Properties predicted by machine learning for real and hypothetical materials (not simulated directly):

Calculations on Al₂O₃–Ga₂O₃ glass (53 mol% Al₂O₃, 47 mol% Ga₂O₃) with ML-r2SCAN (remark: a learned potential made the glass) yield a predicted bandgap energy with band tails included of 3.5 eV.

Calculations on Ga₃₈As₁₅Sb₁₄Se₃₃ glass (at.%) with ML-r2SCAN+D3 (remark: a learned potential made the glass) yield a predicted E_g (without band tails) of 1.5 eV.

Calculations on Si₀.₆₁Al₀.₂₈Ti₀.₁₁O₁.₂₆N₀.₄ glass with ML-r2SCAN (remark: a learned potential made the glass) yield a predicted bandgap energy with band tails included of 2.2 eV.

Calculations on amorphous Sb19Ge3Se48Si30 with ML-HSE06 (remark: a learned potential made the glass) yield a predicted E_g (without band tails) of 2.1 eV.

With ML-HSE06, we obtain for amorphous Ta37Al34Si29 oxide (remark: a learned potential made the glass) a predicted bandgap energy with band tails included of 4.9 eV.

Calculations on Ge₀.₆₄Sc₀.₃Al₀.₀₆O₁.₂₆N₀.₃₈ glass with ML-r2SCAN (remark: a learned potential made the glass) yield a predicted bandgap energy with band tails included of 3.0 eV.

With ML-HSE06, we obtain for Si₀.₇₇La₀.₁₇Y₀.₀₆O₁.₁₉N₀.₄₆ glass (remark: a learned potential made the glass) a predicted bandgap energy with band tails included of 4.6 eV.

Calculations on (SiO₂)₀.₅₅₆(Al₂O₃)₀.₂₇₁(Nb₂O₅)₀.₁₁₈(TiO₂)₀.₀₅₆ glass with ML-r2SCAN (remark: a learned potential made the glass) yield a predicted bandgap energy with band tails included of 3.2 eV.

With ML-r2SCAN, we obtain for Si₀.₈Mg₀.₂O₁.₁N₀.₄₇ glass (remark: a learned potential made the glass) a predicted bandgap energy with band tails included of 3.6 eV.

With ML-r2SCAN+D3, we obtain for amorphous Sb12Ga16Si12Se60 (remark: a learned potential made the glass) a predicted E_g (without band tails) of 1.9 eV.

With ML-r2SCAN+D3, we obtain for Ga₂₃Ge₃₅Si₁₃Te₂₉ glass (at.%) (remark: a learned potential made the glass) a predicted E_g (without band tails) of 1.3 eV.

With ML-HSE06, we obtain for Ge₂₀As₂₁Te₄₄Se₁₅ glass (at.%) (remark: a learned potential made the glass) a predicted E_g (without band tails) of 1.5 eV.

Calculations on Ge₄₄Si₅Se₅₁ glass (at.%) with ML-HSE06 (remark: a learned potential made the glass) yield a predicted E_g (without band tails) of 1.9 eV.

With ML-HSE06, we obtain for Si₀.₇₇Sc₀.₁₇Ta₀.₀₆O₁.₆₉N₀.₁₇ glass (remark: a learned potential made the glass) a predicted bandgap energy with band tails included of 4.7 eV.

Calculations on non-crystalline Ga₇₃Ge₅As₁₅Sb₇ (at.%) with ML-r2SCAN+D3 (remark: a learned potential made the glass) yield a predicted E_g (without band tails) of 1.6 eV.

With ML-HSE06, we obtain for amorphous Ga78Ba22 oxynitride with 18% N (remark: a learned potential made the glass) a predicted bandgap energy with band tails included of 3.5 eV.

With ML-HSE06, we obtain for Al₀.₅₁Si₀.₄₉O₁.₆₂N₀.₀₉ glass (remark: a learned potential made the glass) a predicted bandgap energy with band tails included of 5.0 eV.

With ML-HSE06, we obtain for Ge₁₈As₁₇Se₆₅ glass (at.%) (remark: a learned potential made the glass) a predicted E_g (without band tails) of 2.3 eV.

Calculations on Ge₁₇As₁₉Se₁₇S₄₇ glass (at.%) with ML-r2SCAN+D3 (remark: a learned potential made the glass) yield a predicted E_g (without band tails) of 2.1 eV.

With ML-HSE06, we obtain for Ga₁₂Ge₂₆Te₆₂ glass (at.%) (remark: a learned potential made the glass) a predicted E_g (without band tails) of 1.3 eV.

Calculations on Al₀.₅₇Si₀.₄₃O₁.₀₆N₀.₄₃ glass with ML-r2SCAN (remark: a learned potential made the glass) yield a predicted bandgap energy with band tails included of 3.5 eV.

Calculations on amorphous Ga53As31Ta16 oxide with ML-r2SCAN (remark: a learned potential made the glass) yield a predicted bandgap energy with band tails included of 3.5 eV.

Calculations on Al₀.₅Ge₀.₄₂La₀.₀₈O₁.₂N₀.₃₄ glass with ML-HSE06 (remark: a learned potential made the glass) yield a predicted bandgap energy with band tails included of 4.0 eV.

With ML-HSE06, we obtain for Si₂₀As₁₁Te₆₉ glass (at.%) (remark: a learned potential made the glass) a predicted E_g (without band tails) of 1.5 eV.